Estimated by a model fitted to DFT

a ζ-Fe2N-type W$_{2}$C(010)/zircon-type CaCrO$_{4}$(110) junction was studied in surrogate r²SCAN+rVV10 (remark: this method failed a lab check: work of separation), where its work of separation equals 2.4 J m-2. a rhombohedral RbHoO$_{2}$(10-14)/orthorhombic ZnAs(100) junction was studied in surrogate r²SCAN+rVV10, where its work of separation equals 0.6 J m-2. Within surrogate r²SCAN+rVV10, a rhombohedral GeSb$_{2}$Te$_{4}$(0001)/hexagonal MoTe$_{2}$(0001) junction is found to have a work of separation of 0.3 J m-2. Within surrogate r²SCAN+rVV10, Fm-3m Al(100) on Fd-3m Y2Ti2O7(100) (remark: this method failed a lab check: work of separation) is found to have a work of separation of 1.4 J m-2. Within surrogate r²SCAN+rVV10, a cubic LaRh$_{2}$(100)/orthorhombic CaAg(010) junction is found to have a work of separation of 2.1 J m-2. Within surrogate r²SCAN+rVV10, a hexagonal VB$_{2}$(10-12)/orthorhombic Ni$_{2}$Si(001) junction is found to have a work of separation of 4.1 J m-2. Fm-3m KH(110) on I-42d ZnGeP2(101) was studied in surrogate r²SCAN+rVV10, where its work of separation equals 1.1 J m-2. Within surrogate r²SCAN+rVV10, a trigonal Ta$_{2}$C(0001)/cubic TiRu(100) junction is found to have a work of separation of 5.6 J m-2. a hexagonal ScTe(10-13)/α-GaGeTe(0001) junction was studied in surrogate r²SCAN+rVV10 (remark: this method failed a lab check: work of separation), where its work of separation equals 0.7 J m-2. Within surrogate r²SCAN+rVV10, an anti-ThCr2Si2-type Gd$_{2}$BiO$_{2}$(001)/orthorhombic perovskite NaMgF$_{3}$(010) junction (remark: this method failed a lab check: work of separation) is found to have a work of separation of 1.3 J m-2. Sb(0001) on NaF(110) (rock salt structure) was studied in surrogate r²SCAN+rVV10 (remark: this method failed a lab check: a work of adhesion's change between two substrates), where its work of separation equals 0.2 J m-2. Within surrogate r²SCAN+rVV10, P63/mmc Ta2AlC(0001) on Pnma Ir2Si(001) is found to have a work of separation of 5.6 J m-2.